| Crystal | Space group | Method | Infrared intensity I_IR of the strongest IR-active phonon [km/mol] |
|---|---|---|---|
| KSrAsO4 | Pnma | ML-r²SCAN | 529 |